HfPtGa (space group P-62c) by ML-PBEsol + spin-orbit coupling -> electrical resistivity at 300 K 181 μΩ-cm
AuPt$_{2}$LaB (space group #99) by ML-DFT (r2SCAN) -> electrical resistivity at 300 K 19.8 μΩ-cm
Mo2RuGa (space group I4/mmm) by ML-DFT-PBEsol -> electrical resistivity at 300 K 20.4 μΩ-cm
Ga$_{2}$ZnHf$_{6}$ (space group #189) by ML-DFT-PBEsol -> electrical resistivity at 300 K 49 μΩ-cm
Ca2RhSi2 (space group C2/m) by ML-DFT-PBEsol -> electrical resistivity at 300 K 45.6 μΩ-cm
ZnY$_{4}$LiSi$_{2}$ (space group #140) by ML-DFT-PBEsol -> electrical resistivity at 300 K 124 μΩ-cm
InZnAg$_{4}$ (space group #12) by ML-DFT-PBEsol -> electrical resistivity at 300 K 6.2 μΩ-cm
PtPdRh$_{6}$ (space group #12) by ML-PBEsol + spin-orbit coupling -> electrical resistivity at 300 K 13.0 μΩ-cm
TiHf$_{2}$N$_{2}$ (space group #12) by ML-DFT (r2SCAN) -> electrical resistivity at 300 K 36.3 μΩ-cm
CoRe3Au8 (space group Cmmm) by ML-DFT-PBEsol -> electrical resistivity at 300 K 26.6 μΩ-cm
Co$_{4}$MoGe$_{6}$ (space group #121) by ML-DFT-PBEsol -> electrical resistivity at 300 K 70 μΩ-cm
Sn$_{3}$ZrO (space group #129) by ML-DFT (r2SCAN) -> electrical resistivity at 300 K 30.4 μΩ-cm
Nb3Cu2Si (space group Fd-3m) by ML-DFT (r2SCAN) -> electrical resistivity at 300 K 184 μΩ-cm
Mn$_{2}$LaS$_{6}$ (space group #191) by ML-DFT (r2SCAN) -> electrical resistivity at 300 K 130 μΩ-cm
Pt$_{21}$Ir$_{7}$Co$_{2}$GaDy$_{28}$ (space group #25) by ML-DFT (r2SCAN) -> electrical resistivity at 300 K 27.5 μΩ-cm
Ti$_{5}$CS$_{4}$ (space group #87) by ML-DFT (r2SCAN) -> electrical resistivity at 300 K 58 μΩ-cm
Co$_{4}$La$_{4}$CaAs$_{8}$ (space group #149) by ML-DFT (r2SCAN) -> electrical resistivity at 300 K 88 μΩ-cm
IrPdAs (space group P-62m) by ML-DFT-PBEsol -> electrical resistivity at 300 K 42.6 μΩ-cm
Cu5Ir (space group Amm2) by ML-DFT-PBEsol -> electrical resistivity at 300 K 10.2 μΩ-cm
InRu$_{2}$Sb$_{5}$ (space group #123) by ML-DFT (r2SCAN) -> electrical resistivity at 300 K 75 μΩ-cm
CuZn$_{5}$Sm$_{2}$ (space group #63) by ML-DFT (r2SCAN) -> electrical resistivity at 300 K 58 μΩ-cm
Pd$_{2}$LuYCaSr (space group #11) by ML-DFT (r2SCAN) -> electrical resistivity at 300 K 72 μΩ-cm
SrC6F (space group P-6m2) by ML-DFT (r2SCAN) -> electrical resistivity at 300 K 7.4 μΩ-cm
Rh$_{3}$Ni$_{2}$Sr (space group #191) by ML-DFT-PBEsol -> electrical resistivity at 300 K 22.0 μΩ-cm